Approximate values: calculated results with some random noise added.

For the Be_Al–Va_N pair in wurtzite AlN (remark: at or just beyond a band edge in HSE06), we find the approximate hybrid DFT (HSE06) transition level below conduction band (-1/-2) to be 0.38 eV.
The approximate hybrid DFT (HSE06) prediction for the transition level below conduction band (+1/0) of the Mg_Hf–Ta_Hf pair in HfZrO₄ (Pc, monoclinic, ordered alloy) (remark: the host may rearrange around Mg_Hf–Ta_Hf(+1)) is about 4.22 eV.
The transition level below conduction band (0/-2) for the O_N–Hᵢ pair in β-Si₃N₄ (remark: the host may rearrange around O_N–H_i(0)), according to approximate hybrid DFT (HSE06), is 0.95 eV.
Approximate hybrid DFT (HSE06) transition level below conduction band (0/-1) for the As_Ge–Va_Ge pair in diamond-cubic Ge (Fd3̄m, cubic): about 1.21 eV.
In approximate hybrid DFT (HSE06), the transition level below conduction band (0/-2) associated with the S_O–Va_Hf pair in m-HfO₂ (remark: S_O–v_Hf(0) can rearrange into a lower defect; S_O–v_Hf can rearrange into a lower defect) is 2.09 eV.
Using approximate hybrid DFT (HSE06), we find that the transition level below conduction band (+1/0) for the Mg_Zn–Oᵢ pair in InGaZnO₄ (P2/m, monoclinic, ordered alloy) is 2.2 eV.
For Ge on Ga's site next to Ge on Ga's site in beta-Ga2O3 (C2/m) (remark: at or just beyond a band edge in HSE06), approximate PBE0 gives the transition level below conduction band (+2/0) as 0.32 eV.
The table lists the approximate hybrid DFT (HSE06) transition level below conduction band (0/-1) for C on S's site next to Re on W's site in 2H-WS2 (P63/mmc) as 0.61 eV.
The short answer is that the approximate hybrid DFT (HSE06) transition level below conduction band (+1/-1) for the Nᵢ–Oᵢ pair in diamond cubic Si is about -0.23 eV.
The approximate hybrid DFT (HSE06) data give the transition level below conduction band (+3/+1) for the Cl_O–Mg_Zr pair in m-ZrO₂ (remark: the host may rearrange around Cl_O–Mg_Zr(+1)) as 3.8 eV.
For Fe on Ga's site next to Li on Ga's site in wurtzite GaN (P63mc), the transition level below conduction band (+1/0) expected from approximate hybrid DFT (HSE06) is 3.14 eV.
